Surrogate-model predictions

ML-estimated HSE06 hybrid DFT run on α-quartz SiO2 (P3_221), complex formed by an Al-for-Si substitution and C in an interstitial position finished: pair binding energy (isolated defects minus complex) for Al_{Si}′ + C_{i}^× → (Al_{Si}–C_{i})′ = 0.4 eV